# Estimates from a network trained on simulations for possibly hypothetical materials

At the ML-r2SCAN level, lead orthostannate (P4_2/mbc, no. 135) shows an electronic permittivity of 4.7. According to ML-r2SCAN, Nb and Ge on each other's sites in Hf8Ta2Nb9Ge3Mo14 (Pm-3n) (charge: 0) has an energy to exchange two nearby atoms of 0.3 eV. At the ML-r2SCAN level, K3Pt4Cd4 (I-43m) shows a resistivity at 300 K of 36 μΩ cm. At the ML-r2SCAN level, V2Ni2C3 (C2/m, no. 12) shows a shear modulus of 125 GPa. At the ML-r²SCAN+rVV10 with HSE06 band edges level, P63mc MgTe(11-20) on R-3c PrAlO3(01-12) (remark: 4f levels left out) shows a valence offset (film less substrate) of 1.8 eV. According to ML-r²SCAN+rVV10 with HSE06 band edges, F-43m AlP(100) on I4/m Ba2CaWO6(110) has a valence offset (film less substrate) of 2.5 eV. According to ML-PBEsol, La3Ge3IrPdAu7 (Imm2, no. 44) has a resistivity at 300 K of 78 μΩ cm. According to ML-r2SCAN, SnB3O6 (R3, no. 146) has a mean linear thermal expansion at 300 K of 8 ppm/K. According to ML-r2SCAN, Y7TiIn5Cu2 (P4/nmm, no. 129) has a plasma frequency of 2.3 eV. According to ML-r²SCAN+rVV10, Na2O(111) (Fm-3m) covered by NdSe(100) (Fm-3m) (remark: this method failed a lab check) has a work of separation of 0.5 J/m². According to ML-HSEsol, ordered Cd0.25Zn0.75S (Pmn2_1, no. 31) (remark: without LO-TO splitting) has a highest zone-center phonon of 342 cm-1. At the ML-RPBE level, the (10-10) Zn2InAlO5 surface (P6_3/mmc, no. 194) shows an adsorption energy of CO by RPBE of -0.4 eV.